Estimated by a model fitted to DFT

alpha-Al2O3, complex formed by a Na-on-Al substitution and a Sn-on-Al substitution | ML-estimated HSE | binding energy (positive if they attract) (between neutral defects) 5.54 eV
4H-SiC in P6_3mc, complex formed by a Sc-on-Si substitution and the Na interstitial | ML-HSE | binding energy (positive if they attract) (between neutral defects) 3.47 eV
tetragonal GeO2, complex formed by an As-on-Ge substitution and a Mo-on-Ge substitution | ML-HSE | binding energy (positive if they attract) (As_Ge(+1) + Mo_Ge(+2) → As_Ge–Mo_Ge(+3)) -0.59 eV
hafnon (HfSiO4), complex formed by a Lu-on-Hf substitution and a Se-on-O substitution | ML-estimated HSE | binding energy (positive if they attract) (Lu_Hf(-1) + Se_O(+3) → Lu_Hf–Se_O(+2)) 1.51 eV
zinc-blende GaAs in F-43m, Ca on Ga's site next to S on As's site | surrogate HSE | binding energy (positive if they attract) (Fermi level at the valence band's top) 0.82 eV
diamond cubic Si in Fd-3m, complex formed by a single vacancy and the Co interstitial | ML-HSE | binding energy (positive if they attract) (v_Si(-1) + Co_i(+1) → v_Si–Co_i(0)) 1.73 eV
zinc-blende BAs, complex formed by a F-on-As substitution and a Mg-on-B substitution | estimated HSE | binding energy (positive if they attract) (F_As(0) + Mg_B(-1) → F_As–Mg_B(-1)) 2.13 eV
wurtzite ZnO in P63mc, Nb on Zn's site next to interstitial Zn | ML-estimated HSE | binding energy (positive if they attract) (Fermi level at the valence band's top) -2.25 eV
InGaZnO4 in P2/m, complex formed by a Re-on-Zn substitution and the vanadium interstitial, ordered arrangement of the alloy atoms | estimated HSE | binding energy (positive if they attract) (between neutral defects) 0.93 eV
w-AlN, complex formed by a Sb-on-Al substitution and the Cr interstitial | surrogate HSE | binding energy (positive if they attract) (Fermi level at mid-gap) -0.47 eV
HfZrO4 in Pc, N on O's site next to Te on O's site, an ordered alloy | ML-estimated HSE | binding energy (positive if they attract) (N_O(-1) + Te_O(-2) → N_O–Te_O(-3)) 0.06 eV
bixbyite In2O3 in Ia-3, Ga on In's site next to a vacancy of O | surrogate HSE | binding energy (positive if they attract) (between neutral defects) 0.41 eV
cubic ZnTe, complex formed by a Si-on-Zn substitution and an Y-on-Zn substitution | estimated HSE | binding energy (positive if they attract) (Si_Zn(+2) + Y_Zn(+1) → Si_Zn–Y_Zn(+3)) -0.39 eV
wurtzite GaN in P63mc, Ag on Ga's site next to Be on Ga's site | ML-HSE | binding energy (positive if they attract) (Fermi level at the conduction band's bottom) -0.74 eV
MgO in Fm-3m, Ti on Mg's site next to Zn on Mg's site | ML-HSE | binding energy (positive if they attract) (Ti_Mg(+1) + Zn_Mg(0) → Ti_Mg–Zn_Mg(+1)) 0.15 eV
monoclinic HfO2 in P2_1/c, complex formed by a Re-on-Hf substitution and a Ti-on-Hf substitution | ML-predicted HSE | binding energy (positive if they attract) (Re_Hf(+1) + Ti_Hf(0) → Re_Hf–Ti_Hf(+1)) 0.07 eV